C₁₅H₁₂N₂O₄ [P1̄] by ML-r2SCAN → electronic permittivity 3.1
zinc metasilicate (ZnSiO₃) [C2] by ML-HSE06, on the structure from r²SCAN → electronic permittivity in HSE06 2.6
Cu₂DyTaO₆ [Pc] by ML-r2SCAN → electronic permittivity by r2SCAN 5.6
MgTiN₂ [I4₁/amd] by ML-r2SCAN → electronic permittivity 11
K2SiO3 [Cmc21] by ML-HSE06 → electronic permittivity 2.4
Li₂PtS₂ [Immm] by ML-r2SCAN → electronic permittivity by r2SCAN 6.5
LiBa₂GaO₄ [P3₂21] by ML-r2SCAN → electronic permittivity by r2SCAN 3.6
SrLaGaTiO₆ [R3] by ML-r2SCAN → electronic permittivity 4.9
Ca2Ta2O7 [P-42m] by ML-HSE06 → electronic permittivity 4.0
NaTiSe2 [P-6] by ML-HSE06 → electronic permittivity 7.7
Cu2CdGeS4 [R3m] by ML-r2SCAN → electronic permittivity by r2SCAN 9
Rb₂NaLiTeSe [P1̄] by ML-r2SCAN → electronic permittivity 3.7
Ba₅Hf₄Se₁₃ [I4/mmm] by ML-HSEsol → electronic permittivity 7.9
YbBi₆PSe₉S₄ [C2/m] by ML-HSE06 → electronic permittivity 10
MgPdO3 [P-31c] by ML-r²SCAN+U → electronic permittivity 6.5
silver iron oxide (AgFeO₂) [P6₃/mmc] by ML-HSE06, on the structure from r²SCAN+U → electronic permittivity in HSE06 6.2